ML-DFT (r2SCAN) gives Co–Si–B metallic glass (89 at.% Co, 5 at.% Si and 6 at.% B) (remark: a learned potential made the glass) a formation energy of 0.1 eV/atom.

ML-r2SCAN+rVV10 predicts that a-TaNbZrO$_x$ (Ta:Nb:Zr = 77:20:3) (remark: a learned potential made the glass) has a formation energy of -3.0 eV/atom.

ML-r2SCAN+rVV10 gives a-Si-Sr-B-O-N (cation ratio Si:Sr:B = 77:19:4, N/(N+O) = 0.2) (remark: a learned potential made the glass) a formation energy of -2.6 eV/atom.

ML-r2SCAN+rVV10 gives a-Si–Te–Se (23 at.% Si, 52 at.% Te and 25 at.% Se) (remark: a learned potential made the glass) a formation energy of -0.1 eV/atom.

ML-r2SCAN+rVV10 gives amorphous Zr6P46Te48 (remark: a learned potential made the glass) a formation energy of 0.1 eV/atom.

ML-r2SCAN+rVV10 gives amorphous As40Zr25Te35 (remark: a learned potential made the glass) a formation energy of -0.4 eV/atom.

ML-r2SCAN+rVV10 gives a-Al-Si-Zr-O-N (cation ratio Al:Si:Zr = 81:11:8, N/(N+O) = 0.5) (remark: a learned potential made the glass) a formation energy of -2.2 eV/atom.

ML-r2SCAN+rVV10 predicts that amorphous As40Zr21Se39 (remark: a learned potential made the glass) has a formation energy of -0.6 eV/atom.

ML-r2SCAN+rVV10 gives a-HfYO$_x$ (Hf:Y = 84:16) (remark: a learned potential made the glass) a formation energy of -3.8 eV/atom.

ML-r2SCAN+rVV10 predicts that a-Hf–C–H (7 at.% Hf, 66 at.% C and 27 at.% H, density 2.151 g/cm³) (remark: a learned potential made the glass) has a formation energy of 0.2 eV/atom.

ML-r2SCAN+rVV10 gives amorphous Ta34Ti26La23Ba17 oxide (remark: a learned potential made the glass) a formation energy of -3.4 eV/atom.

ML-r2SCAN+rVV10 gives amorphous Sn64Ga23Zn13 oxide (remark: a learned potential made the glass) a formation energy of -1.8 eV/atom.

ML-r2SCAN+rVV10 predicts that amorphous Ti81Co19 oxide (remark: a learned potential made the glass) has a formation energy of -3.1 eV/atom.

ML-r2SCAN+rVV10 predicts that amorphous Hf43Ge26Zn23Sn8 oxide (remark: a learned potential made the glass) has a formation energy of -2.6 eV/atom.

ML-r2SCAN+rVV10 predicts that a-Si-Ca-O-N (cation ratio Si:Ca = 73:27, N/(N+O) = 0.52) (remark: a learned potential made the glass) has a formation energy of -2.1 eV/atom.

ML-r2SCAN+rVV10 predicts that a-AlMgYSiO$_x$ (Al:Mg:Y:Si = 47:22:17:14) (remark: a learned potential made the glass) has a formation energy of -3.3 eV/atom.